Estimates from a network trained on simulations.

ML-r2SCAN+rVV10 run on BaSm2Se4 in Pnma finished: hole mass = 0.81 m_e
ML-r²SCAN run on (3 3 1) Zn3BeSe4 surface in P-43m, #215 finished: surface energy = 0.59 J/m²
ML-r2SCAN+rVV10 with HSE06 band edges run on 1L-SnS2 in contact with Ti(10-11) (remark: this method failed a lab check) finished: electron barrier = 0.81 eV
ML-r²SCAN run on ScCuGa4 in I4/mmm, #139 finished: resistivity at 300 K = 13.7 μΩ cm
ML-r2SCAN with HSE06 band edges run on Pd/4H-SiC(000-1) stack (remark: this method failed a lab check) finished: electron barrier = 1.10 eV
ML-r2SCAN+rVV10 with HSE06 band edges run on P63/mmc Ru(0001) on Pnma Rb2ZnCl4(001) (remark: this method failed a lab check) finished: electron barrier = 1.74 eV
ML-r2SCAN and r2SCAN+rVV10 run on Bi3GeS6 in R-3 finished: static dielectric constant = 35.5
ML-r2SCAN+U run on KRb2CuMo3F14 in P21/m, #11 finished: mean electron effective mass = 7.0 electron masses
ML-r2SCAN+rVV10 run on a-Hf0.54Ti0.27Nb0.19O2.095 (remark: a learned potential made the glass) finished: formation energy = -3.45 eV/atom
ML-r²SCAN run on LaAl3O6 in R3, #146 finished: bulk modulus = 205 GPa
ML-r²SCAN run on Mn2CoIr9 in P4/mmm, #123 finished: resistivity at 300 K = 22.4 μΩ cm
ML-HSE06 run on FrTaCl6 in C2/c finished: predicted band gap = 4.08 eV
ML-r²SCAN run on Pd2AsO6 in P42/mnm, #136 finished: predicted band gap = 0.00 eV
ML-r2SCAN+rVV10, without spin-orbit coupling, averaged at 300 K, over all directions run on RbNaMo2O4 in R-3m, #166 finished: mean hole mass = 3.19 mₑ
ML-r2SCAN+rVV10 run on a-C-Si-H (21 at.% Si and 10 at.% H, balance C, 2.137 g/cc) (remark: a learned potential made the glass) finished: formation energy = 0.45 eV/atom
ML-r2SCAN+rVV10 on a learned potential's paths run on Ba4SnO5 in I4, #79, Ba vacancy migration, ion charge: 2, path: the easiest finished: migration barrier = 1.01 eV
ML-r2SCAN+rVV10 run on (0001) Bi4Al2S9 surface in P-3c1, #165, from the bulk band edges finished: ionization potential = 4.42 eV
ML-r2SCAN+rVV10 run on monolayer MoTe2 on Sb(0001) finished: unrelaxed work of separation = 0.27 J/m²
ML-r2SCAN with HSE06 band edges run on ScPt/H-terminated diamond(001) stack (remark: this method failed a lab check) finished: electron barrier = 4.47 eV
ML-r²SCAN run on La6MgGe2S14 in P3, #143 finished: shear modulus = 32.9 GPa
ML-r²SCAN run on Au in Ru at 750 K finished: free energy of segregation to grain boundaries = -0.69 eV
ML-r2SCAN+U run on Ta7V14Fe2Mo7O45 in P1 (remark: without LO-TO splitting) finished: highest zone-center phonon frequency = 749 cm⁻¹
ML-r²SCAN run on BaYCuSe3 in Cmcm, #63 (remark: without LO-TO splitting) finished: highest zone-center phonon frequency = 204 cm⁻¹
ML-HSE06 run on YAl7N8 in Cm, #8, Si_N (remark: further charges may be stable) finished: transition level above valence band (0/-1) = 2.50 eV
ML-r²SCAN run on amorphous Si70La24Y6 oxide (remark: a learned potential made the glass) finished: formation energy = -3.17 eV/atom
an ML model of a dielectric-dependent hybrid + spin-orbit coupling run on BaTi0.5Ge0.5O3/CaSnO3 on SrZr0.25Ti0.75O3(001) (remark: this method failed a lab check) finished: electron barrier from the first layer into the second = -0.19 eV
ML-r2SCAN+rVV10 run on K2TeCl6 in Fm-3m, (331) surface finished: surface energy = 0.17 J/m²
ML-r²SCAN run on YbCuIn2 in Cmcm, #63 finished: shear modulus = 32.7 GPa
an ML model of the study of a defect (r2SCAN+rVV10, against HSE06's band edges) run on Hg2CdTe2Se in Cmc21, #36, K_i (remark: further charges may be stable) finished: defect's formation energy in mid-gap, under the growth that favours it = 0.64 eV
ML-r2SCAN with HSE06 band edges run on CuMn2GaSe4 in I-42m, #121, Cu_Mn (remark: further charges may be stable) finished: transition level above valence band (0/-1) = 0.76 eV
ML-r2SCAN+U run on Gd6Cr2Ga2O15 in P-1, #2 finished: hole mass = 7.8 m_e
ML-r²SCAN run on MnZnRhO3 in R3m, (21-31) surface finished: ionization potential = 4.38 eV